Crystal, Symmetry, Method, Plasma energy [eV]
ordered Ba0.2Sr0.1Ca0.7, Cmmm, ML-r2SCAN, 1.88
Sc4CoPt3, I4/mmm, ML-r2SCAN, 4.73
Sr2Pd4InP3, P-4m2, ML-r2SCAN, 4.29
Ga2GeBi, Fm-3m, ML-r2SCAN+rVV10, 9.28
Ti4AgGa7Al4, Pmmm, ML-r2SCAN, 4.01
Sr4Ca2In3Bi4As2Pt9, P-6m2, ML-r2SCAN, 3.11
Ta2ScRh3, Pmma, ML-r2SCAN, 3.82
Fe2RhAu, P4/mmm, ML-r2SCAN, 6.01
Ca3RhGa3Ge2, P-1, ML-r2SCAN, 3.25
Zr2Zn, I4/mmm, ML-r2SCAN, 4.17
TiTa3Mn2, P4/mmm, ML-r2SCAN, 4.53
Ca3AgAl3Sn2, P-62m, ML-r2SCAN, 2.80
Sc2RuSn, Fm-3m, ML-r2SCAN, 3.68
Sr2RhCu3Ga4, P-4m2, ML-r2SCAN, 4.76
Y3Hf2Zr2N6, I4/mmm, ML-r2SCAN, 4.44
MoO2I2, P4/mmm, ML-r2SCAN+rVV10, 3.05
Ta4MoFe, Cmmm, ML-r2SCAN, 4.68
NdAu2Sb, Pmmn, ML-r2SCAN, 3.75
Ba2Ca4La3Mg3Zn14, C2/m, ML-r2SCAN, 2.62
Gd3Co8Sn4, P63mc, ML-r2SCAN, 1.60
Y18Cr2InTe15, C2221, ML-r2SCAN+rVV10, 1.56
BaCoBi, Pnma, ML-r2SCAN+rVV10, 0.98
Ti4C2AsSe, P-6m2, ML-r2SCAN, 3.29
PdAu2Cu, P63/mmc, ML-r2SCAN, 6.75